Machine-learning estimates, not calculations

With ML-HSE06, we obtain for Be replacing a C atom paired with an extra, interstitial Li atom in 4H-SiC (P63mc) a binding energy at E_F = mid-gap of 1.87 eV.
Calculations on Na on Hf's site next to interstitial vanadium (V, which isn't a vacancy) in HfO2 (Pca21) with ML-estimated HSE yield an E_bind (Fermi level at the host's own trapped hole's level, positive means attraction) of 0.55 eV.